ML-r²SCAN+rVV10 predicts that a-Si0.52B0.48 (remark: a learned potential made the glass) has a Young's modulus of 123 GPa.

ML-RPBE predicts that the (241) orthorhombic NiPt surface in Cmm2 has an adsorption energy of H by RPBE of -0.36 eV.

ML-HSE06+SOC gives the junction between AlGaAs (87.5% Al) and SiGe (40.625% Ge) grown on GaAs(001) (remark: this method failed a lab check) an electron barrier from the first layer into the second of -0.37 eV.

ML-HSE06 hybrid DFT gives tetragonal ScTl3Si3N8 in I-42m an estimated band gap of 1.53 eV.

ML-r2SCAN meta-GGA predicts that a-Si0.4Y0.39Ta0.21O1.91 (remark: a learned potential made the glass) has a formation energy of -3.27 eV/atom.

ML-PBEsol+SOC gives Ba4Ca3In4AgRh2 in P4/mmm a resistivity at 300 K of 78 μΩ cm.

ML-r2SCAN meta-GGA predicts that the (001) surface of ErAu2 in I4/mmm has an adsorption energy of OH by r2SCAN of -1.00 eV.

ML-HSE06 hybrid DFT predicts that the (001) surface of LiBiO2 in P21/c (from the bulk band edges) has an ionization potential of 5.49 eV.